## HfO₂(100) [Pca2₁]/PbSe(100) [Fm3̄m] stack
ML-r2SCAN+rVV10 with HSE06 band edges results
valence band discontinuity ΔE_v (positive if higher in HfO₂): -3.6 eV

## MgI₂(0001) [P3̄m1]/RuAl₂(001) [Fddd] stack, lattice match 2
ML-r2SCAN+rVV10 with HSE06 band edges results
valence band discontinuity ΔE_v (positive if higher in MgI₂): -3.2 eV